Surrogate-model predictions

[estimated r2SCAN] MgO [Fm-3m], mobile interstitial B [+1], rock-salt: migration barrier = 1.97 eV
[ML-predicted HSE06] SiC [F-43m], interstitial Ti diffusion, 3C, charge +2: energy barrier for diffusion (excluding formation) = 2.66 eV
[surrogate r2SCAN] LiTaO3 [R3c], diffusing Hf interstitials in charge state +2, rhombohedral: rate-limiting migration barrier = 2.26 eV
[surrogate HSE06] TiO2, interstitial Fe atom with charge 0, anatase: migration barrier = 0.82 eV
[surrogate r2SCAN] fluorite-type CoSi2, La(Co) diffusing via V(Co): migration energy = 2.97 eV
[ML-predicted r2SCAN] Hf0.5Zr0.5O2 in hafnia's polar orthorhombic form, with Hf and Zr in alternate (001) planes, mobile interstitial Sc [+1]: kinetic barrier to long-range diffusion = 2.05 eV
[ML-r2SCAN] zinc-blende ZnTe, Ga substituting Te and migrating via a Te vacancy [+1]: rate-limiting migration barrier = 1.6 eV
[surrogate r2SCAN] CaF2 [Fm-3m], S(i) carrying total charge -2, fluorite-type: migration barrier = 1.12 eV
[ML-HSE06] bixbyite Sc2O3, Sb atom at an interstitial site, q = +1: migration barrier = 1.18 eV
[estimated r2SCAN] ZrO2 [P42/nmc], interstitial Hf atom, q = +2, tetragonal: migration energy = 2.12 eV
[ML-predicted HSE06] HfSiO4 [I41/amd], +1 state of Br_O + V_O complex, zircon-type: kinetic barrier to long-range diffusion = 4.3 eV
[ML-estimated r2SCAN] Ag, diffusing F interstitials, fcc: diffusion barrier = 0.3 eV
[ML-r2SCAN] monoclinic HfO2, Be_Hf bound to a nearest-neighbour Hf vacancy in the -6 charge state: energy barrier for diffusion (excluding formation) = 1.82 eV
[ML-predicted r2SCAN] rock-salt TiC, As on the C site paired with a C vacancy: kinetic barrier to long-range diffusion = 4.55 eV
[surrogate r2SCAN] WSe2, interstitial I in charge state -1, bulk 2H: hopping barrier for long-range diffusion = 1.36 eV
[ML-estimated HSE06] zinc-blende CdTe, interstitially diffusing Sb [0]: activation energy for migration = 0.55 eV
[ML-estimated r2SCAN] Y3Al5O12, mobile interstitial As, q = +1, garnet: energy barrier for diffusion (excluding formation) = 0.78 eV
[estimated r2SCAN] Rh, Re_Rh with a neighbouring V_Rh, fcc: activation energy for migration = 1.94 eV
[surrogate r2SCAN] ZnSe [F-43m], Y on Zn moving with a neighbouring V_Zn with charge -1, zinc-blende: migration enthalpy = 1.66 eV
[estimated r2SCAN] Ga2O3, As interstitial with charge -1, β-phase: activation energy for migration = 0.49 eV
[ML-estimated r2SCAN] Ge [Fd-3m], interstitial P in charge state +3, diamond-cubic: migration barrier = 1.21 eV
[ML-predicted HSE06] Si, Sn on the Si site paired with a Si vacancy, q = +2, diamond-cubic: energy barrier for diffusion (excluding formation) = 1.97 eV
[ML-predicted HSE06] LaAlO3 [R-3c], Ta migration by the interstitial mechanism, rhombohedral, charge +5: migration barrier = 3.44 eV
[ML-r2SCAN] ZrSiO4, +3 state of La_i, zircon-type: long-range migration barrier = 1.35 eV
[ML-r2SCAN] α-Al2O3, +2 state of C_O bound to a nearest-neighbour O vacancy: migration barrier = 2.69 eV
[ML-r2SCAN] GaSb [F-43m], interstitial Re atom with charge 0, zinc-blende: long-range migration barrier = 0.88 eV
[estimated r2SCAN] Si2N2O [Cmc21], interstitially diffusing Fe in charge state +1, orthorhombic: energy barrier for diffusion (excluding formation) = 0.46 eV
[ML-estimated r2SCAN] WC-type TaN, Sn_N bound to a nearest-neighbour N vacancy: hopping barrier for long-range diffusion = 5.49 eV
[estimated HSE06] In2O3, interstitially diffusing Zr carrying total charge +2, bixbyite: migration barrier = 1.85 eV
[estimated r2SCAN] Cu2O [Pn-3m], diffusing F interstitials, q = +1, cuprite: long-range migration barrier = 0.87 eV
[ML-HSE06] AlN [P63mc], interstitial titanium diffusion, wurtzite, charge 0: migration enthalpy = 1.97 eV
[surrogate HSE06] BeO [P63mc], interstitial tungsten diffusion, wurtzite, charge +2: diffusion barrier = 2.14 eV